# Predictions of a model fitted to DFT for materials that may not exist (not first-principles results)

1. BaSr₂As₂ [P3̄m1, trigonal], cobalt at the strontium position: ML-hybrid DFT (HSE06) (remark: further charges may be stable) (+/0) thermodynamic transition level above the valence band edge 0.29 eV
2. K₃NbSe₄ [Pnma, orthorhombic], barium at the potassium position: ML-hybrid DFT (HSE06) (remark: further charges may be stable) (+/0) thermodynamic transition level above the valence band edge 2.13 eV
3. HfO(CO₃) [Pbca, orthorhombic], interstitial carbon: ML-hybrid DFT (HSE06) (remark: further charges may be stable) (+/0) thermodynamic transition level above the valence band edge 3.55 eV
4. Ca₂AgBiS₄ [Fmm2, orthorhombic], magnesium at the calcium position: ML-hybrid DFT (HSE06) (remark: further charges may be stable) (+/0) thermodynamic transition level above the valence band edge 0.01 eV
5. BaSnS3 [Pnma], Ni on Sn's site: ML-r²SCAN+rVV10 with HSE06 band edges (remark: further charges may be stable) (+/0) thermodynamic transition level above the valence band edge 0.34 eV
6. ordered K₁.₅Li₁.₅P [P3m1, trigonal], vacant lithium site: ML-r²SCAN with HSE06 band edges (remark: further charges may be stable) (+/0) thermodynamic transition level above the valence band edge 0.27 eV
7. 9R perovskite BaSiO₃, lanthanum at the barium position: ML-DD-RSH-CAM (remark: further charges may be stable) (+/0) thermodynamic transition level above the valence band edge 6.12 eV
8. Ca₃Al₂N₄ [C2/c, monoclinic], niobium at the aluminum position: ML-hybrid DFT (HSE06) (remark: further charges may be stable) (+/0) thermodynamic transition level above the valence band edge 3.00 eV
9. Li2SiTe9As8 [P212121], As vacancy: ML-r²SCAN with HSE06 band edges (remark: further charges may be stable) (+/0) thermodynamic transition level above the valence band edge 0.46 eV
10. SiC [R3m, rhombohedral], interstitial lithium: ML-r²SCAN with HSE06 band edges (remark: further charges may be stable) (+/0) thermodynamic transition level above the valence band edge 2.75 eV
11. Cs₂K₂ZnSb₂ [P1̄, triclinic], interstitial potassium: ML-DD-RSH-CAM (remark: further charges may be stable) (+/0) thermodynamic transition level above the valence band edge 2.06 eV
12. Sr₃SnOSe₄ [Immm, orthorhombic], vacant strontium site: ML-hybrid DFT (HSE06) (remark: further charges may be stable) (+/0) thermodynamic transition level above the valence band edge 0.42 eV